Estimates only: a machine-learned model predicted what each named method would give, and no value below is a calculation or measurement. Some random noise has been added.

As for the dopant-decorated vacancy TeMgV in diamond-cubic Ge (Fd-3m) (remark: all defects neutral), the total vacancy-dopant binding energy with ML-estimated HSE06 comes out at 4.4 eV.
This section concerns a complex of substitutional arsenic and an interstitial chlorine atom (As_Si–Cl_i) in Si-I, whose binding energy (positive if they attract) (between neutral defects) in ML-estimated HSE06 is about 0.6 eV.
For a single gold interstitial attached to the S3V cluster in diamond cubic Si (Fd-3m), the neutral-interstitial binding energy at the ML-estimated HSE06 level of theory is about 2.7 eV.
Note on a Hf–H defect pair (Hf(Si)–H(i)) in silicon: binding energy of the complex (positive means attraction) for neutral defects with ML-estimated HSE06 is 0.8 eV.
Evaluating the binding energy (positive if they attract) (between neutral defects) for the arsenic–molybdenum complex (As_Ge–Mo_i) in diamond-cubic Ge with ML-estimated HSE06 gives 0.4 eV.
The ML-estimated HSE06 number for the binding energy (positive if they attract) (between neutral defects) of a complex of a Ti interstitial and a substitutional B dopant in diamond cubic silicon (Fd-3m) is about 1.9 eV.
The binding energy of the complex (neutral defects, positive if bound) that ML-estimated HSE06 assigns to the F_i-Au_i complex in diamond-cubic Ge (Fd-3m) is 1.18 eV.
Estimated binding energy (positive if they attract) (between neutral defects) for the C–Te complex (C(Ge)–Te(Ge)) in diamond-cubic Ge (Fd-3m) (ML-estimated HSE06): 0.95 eV.
Using ML-estimated HSE06, we find that the pair binding energy (neutral pair from neutral constituents, energy released on pairing) for the Hf interstitial adjacent to an Al dopant on a Ge site in zincblende Si0.5Ge0.5 (ordered alloy structure) is about 1.5 eV.
The ML-estimated HSE06 binding energy (positive if they attract) (between neutral defects) for the nitrogen interstitial next to the zinc interstitial in diamond-cubic Ge is 2.2 eV.
The ML-estimated HSE06 data give the Eb (positive = bound) for neutral defects for Br on Ge's site next to N on Si's site in zinc-blende SiGe (F-43m, an ordered alloy) as 2.6 eV.
Estimated overall binding energy for a vacancy whose nearest neighbours include one Te and two Al in Ge (germanium) (remark: all defects neutral) (ML-estimated HSE06): 4.22 eV.
Entry for an interstitial titanium atom bound to the As3V complex in diamond cubic Si (Fd-3m): ML-estimated HSE06 interstitial detachment energy (cost of moving the added interstitial far from the cluster, all species neutral) = 2.4 eV.
The ML-estimated HSE06 number for the total binding energy (neutral cluster relative to all its separate neutral parts, positive if bound) of a monovacancy with three P substituted in its first shell in Si is about 5.3 eV.
For a system consisting of Au on Ge's site next to Te on Ge's site in diamond-cubic Ge (Fd-3m), the ML-estimated HSE06 pair binding energy for neutral defects (energy cost of separating the pair) is 1.9 eV.
